rhombohedral Zr21Ta4Ga3Pt20 in R-3m, #166 / ML-r²SCAN / interband ε2 (0.75 eV): 56